However they are worded, all statements below give machine-learned estimates of the named method's results, not calculations or measurements. Some random noise has been added.

Using estimated r2SCAN, we find that the segregation energy for an interface between YCu5 and Si(110) containing Ru at an interstitial site (remark: an idealized interface) is about -2.8 eV.
Q: What is the estimated r2SCAN energy of segregation (dopant at the optimal interface site minus dopant in the semiconductor) for the S_Si substitutional defect in the interfacial region of Zr5Si3/Si(111) (remark: an idealized interface)? A: -3.5 eV.
Within the estimated r2SCAN approximation, the segregation energy (negative when the best interface site is more stable than a site inside the semiconductor) for the Al0.6Nd0.4O1.5/Si(001) heterointerface hosting one S atom in an interstitial position (remark: an idealized interface; a learned potential made the glass) takes the value -2.70 eV.
Using estimated r2SCAN, we find that the interfacial dopant segregation energy for interstitial O at the interface between V4As3 and Si(111) (remark: an idealized interface) is -0.33 eV.
Next is one Ni atom in an interstitial position at the plane of contact between Hf3Ge2 (U3Si2 type) and Si(001) (remark: an idealized interface), where estimated r2SCAN puts the solute segregation energy (energy with the dopant at its preferred interface site less that with it in the semiconductor) at -1.3 eV.
In estimated r2SCAN, the dopant segregation energy associated with a single Ga atom replacing Si sitting between the Zr5Ge3 (Mn5Si3 type) film and the Si(111) surface (remark: an idealized interface) is about -0.94 eV.
With the estimated r2SCAN functional, the dopant segregation energy (best interface site relative to the semiconductor interior, negative if the interface is preferred) for a single Ga atom replacing Ge in the interfacial region of Zr5Ge3/Ge(111) (remark: an idealized interface) works out to -0.8 eV.
For interstitial Hf where VIr meets SiGe(001) (remark: an idealized interface), the interfacial dopant segregation energy at the estimated r2SCAN level of theory is -2.87 eV.
The estimated r2SCAN data give the segregation energy (energy change on moving the dopant from inside the semiconductor to its most stable interface site) for the Ag (fcc)/Ge(110) heterointerface hosting the Mo_i defect (remark: an idealized interface) as about -0.9 eV.
Question: For one F atom in an interstitial position at the plane of contact between Ti3Pd5 and Si(110) (remark: an idealized interface), what is the interface segregation energy in estimated r2SCAN? Answer: -0.8 eV.
For the Ti3Pt5 (relaxed from COD 1522192)/Si(111) heterointerface hosting the Se_Si substitutional defect (remark: an idealized interface), estimated r2SCAN gives the interfacial dopant segregation energy as -1.74 eV.
Going by estimated r2SCAN, the solute segregation energy (energy with the dopant at its preferred interface site less that with it in the semiconductor) for Ta on Si(110) with the S-on-Si substitution at the interface (remark: an idealized interface) should be -2.29 eV.
For B on a host lattice site located at the Ge(111)/In (body-centred tetragonal) boundary (remark: an idealized interface), the segregation energy (best interface site versus semiconductor bulk, negative values favour pile-up) expected from estimated r2SCAN is -0.2 eV.
Q: What is the estimated r2SCAN interface segregation energy (lowest-energy interface site minus semiconductor bulk site) for the Sn_Si substitutional defect sitting between the Pt2Sn3 (relaxed from COD 1522860) film and the Si(110) surface (remark: an idealized interface)? A: -0.4 eV.
We consider interstitial Cu at the PdSn (relaxed from COD 9008938)/Si(111) interface (remark: an idealized interface), for which the estimated r2SCAN segregation energy (best interface site versus semiconductor bulk, negative values favour pile-up) is -1.4 eV.
According to estimated r2SCAN, the interfacial segregation energy (energy at the preferred interface site, taking the semiconductor interior as zero) for Mg substituting for Si at the interface that Si(110) forms with Os (remark: an idealized interface) equals -3.63 eV.
With estimated r2SCAN, the segregation energy (best interface site versus semiconductor bulk, negative values favour pile-up) for an interface between PdGa5 (relaxed from COD 1522867) and Si(110) containing a single W interstitial (remark: an idealized interface) is -2.1 eV.
The short answer is that the estimated r2SCAN interface segregation energy (lowest-energy interface site minus semiconductor bulk site) for the Si_Ge substitutional defect at the junction of NiAs2 and Ge(001) (remark: an idealized interface) is -0.2 eV.
